Estimated by a model fitted to DFT

When sulfur substituting for oxygen next to interstitial cobalt in monoclinic HfO2 (space group P21/c) is calculated with ML-estimated HSE06, the binding energy at E_F = the host's own trapped hole's level is -3.99 eV.
When W_int with charge +1 in Si (diamond-cubic) is calculated with estimated HSE06, the hopping barrier for long-range diffusion is 1.77 eV.
We ran ML-predicted HSE06 on migration of interstitial N in SiC (space group P63mc) (4H, charge +1) and found that its diffusion barrier is 2.62 eV.
When Na at a site normally held by Zn adjacent to the Zn monovacancy in zinc-blende ZnSe (space group F-43m) is calculated with ML-HSE06 (remark: shallow levels aren't counted), the E(-2/-3) − E_VBM is 1.31 eV.
When titanium substituting for zirconium paired with a Na_i interstitial in baddeleyite (ZrO2) is calculated with ML-predicted HSE06, the reaction energy gain for Ti_Zr(+1) + Na_i(+1) → Ti_Zr–Na_i(+2) is 0.27 eV.
We ran ML-predicted r2SCAN on diffusing Fe interstitials carrying total charge +3 in rutile GeO2 and found that its hopping barrier for long-range diffusion is 0.74 eV.
When diffusing Cr interstitials in the +1 charge state in WSe2 (space group P63/mmc) (bulk 2H) is calculated with ML-HSE06, the rate-limiting migration barrier is 0.88 eV.
When the +2 state of interstitially diffusing C in MgO (space group Fm-3m) (rock-salt) is calculated with surrogate r2SCAN, the kinetic barrier to long-range diffusion is 2.22 eV.
We ran ML-predicted HSE06 on the first-neighbour pair formed by one Mo atom in place of a host Zn atom and interstitial Li in wurtzite ZnO (space group P63mc) and found that its binding energy with the Fermi level at the conduction band's bottom is -0.14 eV.
We ran estimated HSE06 on Mg on Ga's site next to interstitial F in cubic GaAs and found that its binding energy at E_F = the valence band's top is 0.72 eV.
When Al_i [+1] in TiO2 (rutile) is calculated with ML-HSE06, the long-range migration barrier is 1.31 eV.
When a La atom occupying a Hf site paired with substitutional Si on the Zr sublattice in Hf0.5Zr0.5O2 in hafnia's polar orthorhombic form, with Hf and Zr in alternate (001) planes is calculated with ML-HSE06, the energy lowering upon pairing, La_Hf(+1) + Si_Zr(+1) → La_Hf–Si_Zr(+2) is 0.66 eV.
When Sn at a site normally held by Ga and substitutional Hf on the Ga site on neighbouring sites in wurtzite GaN is calculated with ML-estimated HSE06, the E_B (neutral) is -0.31 eV.
We ran surrogate HSE06 on the first-neighbour pair formed by the P-on-Sn substitution and a vacant Sn site in rutile SnO2 (space group P42/mnm) (remark: shallow levels aren't counted) and found that its position of the +2/+1 level above the VBM is 0.04 eV.
When the 1NN complex of substitutional Se on the O site with one La atom in place of a host Al atom in α-Al2O3 is calculated with ML-predicted HSE06 (remark: shallow levels aren't counted), the thermodynamic charge transition level (+1/0) from the valence band is 2.29 eV.
We ran ML-estimated HSE06 on the Be_Al-Fe_Al complex in wurtzite AlN (space group P63mc) (remark: shallow levels aren't counted) and found that its E(-1/-2) − E_VBM is 3.94 eV.
When S substituting for O paired with interstitial O at nearest-neighbour distance in monoclinic Ga2O3 is calculated with ML-predicted HSE06 (remark: shallow levels aren't counted), the 0/-2 thermodynamic level below the CBM is 0.84 eV.
When Ge on B's site next to interstitial H in zinc-blende BAs is calculated with surrogate HSE06 (remark: shallow levels aren't counted), the +1/0 thermodynamic level (from VBM) is 0.29 eV.
We ran ML-r2SCAN on the -1 state of Ga_int in orthorhombic YF3 and found that its migration barrier is 0.75 eV.
When the P_Sc-V_O pair in cubic Sc2O3 (space group Ia-3) is calculated with ML-estimated HSE06 (remark: shallow levels aren't counted), the ε(-2/-3) referenced to the valence band edge is 5.07 eV.
We ran ML-predicted r2SCAN on N interstitial in charge state 0 in zinc-blende GaP and found that its hopping barrier for long-range diffusion is 1.37 eV.
When one Se atom in place of a host O atom and Na at a site normally held by Si side by side in low quartz (SiO2) is calculated with estimated HSE06, the binding energy (positive if they attract) (Na_Si(+1) + Se_O(+1) → Na_Si–Se_O(+2)) is 6.5 eV.
When Zr migration by the interstitial mechanism in ZnTe (space group F-43m) (zinc-blende, charge +2) is calculated with ML-r2SCAN, the energy barrier for diffusion (excluding formation) is 1.42 eV.
When a complex of Mg at a W site and an extra, interstitial S atom in tungstenite (WS2) (space group P63/mmc) is calculated with estimated HSE06 (remark: shallow levels aren't counted), the E(-2/-3) − E_VBM is 1.04 eV.